Machine-learning estimates, not calculations

Q: What does surrogate r²SCAN give for the Zn–vacancy pair moving on the Ta sublattice in CTa [Fm-3m, #225] (rock-salt)?
A: The migration barrier is 4.55 eV.

Task: estimate the ML-estimated HSE06 result for Li_i–N_i in α-OSn [P4/nmm, #129] (remark: shallow levels aren't counted).
Answer: transition level above valence band (+2/0) 0.03 eV

Task: estimate the surrogate HSE06 result for the complex formed by a Ge substitutional on Si and vanadium in an interstitial position in hafnon (HfO4Si) (remark: shallow levels aren't counted).
Answer: transition level above valence band (+1/0) 4.76 eV

Task: estimate the ML-estimated HSE06 result for Ca_Si–S_N in beta-N4Si3 (remark: shallow levels aren't counted).
Answer: transition level above valence band (+2/+1) 0.12 eV

Q: What does estimated HSE06 give for Ag_Mg–In_Mg in MgO?
A: The binding energy (positive if they attract) (Ag_Mg(-1) + In_Mg(0) → Ag_Mg–In_Mg(-1)) is 0.09 eV.

Q: What does ML-estimated HSE06 give for Nb on Hf's site next to Zr on Hf's site in monoclinic HfO2 [P21/c]?
A: The binding energy (positive if they attract) (Fermi level at the host's own trapped hole's level) is 0 eV.

Task: estimate the ML-HSE06 result for Mg on In's site next to Na on In's site in zinc-blende InP [F-43m].
Answer: binding energy (positive if they attract) (between neutral defects) 0.36 eV

Q: What does estimated HSE06 give for Pt migration by the interstitial mechanism in C [Fd-3m] (diamond-cubic, charge +1)?
A: The migration barrier is 3.6 eV.

Q: What does estimated HSE06 give for La_Ga–C_i in beta-Ga2O3 [C2/m, #12] (remark: shallow levels aren't counted)?
A: The transition level above valence band (+1/0) is 3.19 eV.

Task: estimate the ML-HSE06 result for Al on Hf's site next to a vacancy of Hf in HfZrO4 [Pc] (an ordered alloy) (remark: shallow levels aren't counted).
Answer: transition level above valence band (0/-1) 1.22 eV

Q: What does estimated r²SCAN give for Fe diffusing interstitially in O2Zr [P4_2/nmc, #137] (tetragonal, 1+ charge state)?
A: The migration barrier is 1.95 eV.

Task: estimate the ML-HSE06 result for N_Si–Pt_Si in 3C-CSi [F-43m, #216].
Answer: binding energy (positive if they attract) (N_Si(0) + Pt_Si(-1) → N_Si–Pt_Si(-1)) 1.35 eV

Task: estimate the surrogate r²SCAN result for the Ta–vacancy pair moving on the Si sublattice in Si (neutral charge state).
Answer: migration barrier 2.2 eV

Q: What does ML-predicted HSE06 give for Al on Si's site next to P on Si's site in zinc-blende SiGe [F-43m] (an ordered alloy)?
A: The binding energy (positive if they attract) (Al_Si(-1) + P_Si(+1) → Al_Si–P_Si(0)) is 0.31 eV.

Q: What does ML-estimated HSE06 give for N_O–Ti_La in hexagonal La2O3?
A: The binding energy (positive if they attract) (between neutral defects) is 2.06 eV.

Q: What does surrogate HSE06 give for Ba on Si's site next to C on Si's site in α-quartz SiO2 [P3221] (remark: shallow levels aren't counted)?
A: The transition level above valence band (+2/+1) is 0.61 eV.

Q: What does ML-estimated HSE06 give for Ni on Al's site next to a vacancy of O in α-Al2O3 [R-3c] (remark: shallow levels aren't counted)?
A: The transition level below conduction band (+2/+1) is 7.22 eV.

Q: What does ML-predicted HSE06 give for Zn_Sr–V_Ti in tetragonal O3SrTi?
A: The binding energy (positive if they attract) (Fermi level at mid-gap) is 0.26 eV.

Q: What does ML-predicted HSE06 give for Ca_In–K_i in bixbyite In2O3 [Ia-3, #206]?
A: The binding energy (positive if they attract) (Ca_In(-1) + K_i(+1) → Ca_In–K_i(0)) is 0.59 eV.

Q: What does ML-estimated r²SCAN give for the Fe–vacancy pair moving on the C sublattice in CTi [Fm-3m, #225] (rock-salt)?
A: The migration barrier is 4.65 eV.

Task: estimate the ML-r²SCAN result for Be migration by the interstitial mechanism in CaF2 [Fm-3m] (fluorite-type, charge +2).
Answer: migration barrier 0.97 eV

Q: What does ML-predicted HSE06 give for Ba_Ga–Hf_Ga in AsGa?
A: The binding energy (positive if they attract) (Ba_Ga(+1) + Hf_Ga(+1) → Ba_Ga–Hf_Ga(+2)) is -0.03 eV.

Q: What does estimated HSE06 give for V_O–Li_i in alpha-BeO?
A: The binding energy (positive if they attract) (Fermi level at mid-gap) is 1.08 eV.

Q: What does ML-predicted HSE06 give for Na on Zn's site next to Te on O's site in wurtzite ZnO [P63mc] (remark: shallow levels aren't counted)?
A: The transition level above valence band (0/-1) is 1.32 eV.

Task: estimate the estimated r²SCAN result for the F–vacancy pair moving on the Al sublattice in Al.
Answer: migration barrier 0.89 eV

Task: estimate the surrogate HSE06 result for Be on In's site next to interstitial N in CuAu-I ordered InGaAs2 [P-4m2] (an ordered alloy).
Answer: binding energy (positive if they attract) (between neutral defects) 1.26 eV

Q: What does ML-HSE06 give for C_O–Lu_Ce in ceria (CeO2) (remark: shallow levels aren't counted)?
A: The transition level above valence band (+1/-1) is 2.63 eV.

Q: What does ML-HSE06 give for C_Ga–Ti_Ga in GaN?
A: The binding energy (positive if they attract) (C_Ga(+1) + Ti_Ga(+1) → C_Ga–Ti_Ga(+2)) is 0 eV.

Q: What does ML-estimated r²SCAN give for the Ta–vacancy pair moving on the Zn sublattice in SeZn (1+ charge state)?
A: The migration barrier is 1.75 eV.

Q: What does ML-estimated HSE06 give for Ca_Sn–N_i in rutile O2Sn?
A: The binding energy (positive if they attract) (Fermi level at mid-gap) is 2.53 eV.

Q: What does surrogate HSE06 give for Zr_Ga–Be_i in GaSb?
A: The binding energy (positive if they attract) (between neutral defects) is 0.35 eV.

Task: estimate the ML-estimated HSE06 result for Sn on Al's site next to interstitial Li in wurtzite AlN [P63mc].
Answer: binding energy (positive if they attract) (between neutral defects) 2.38 eV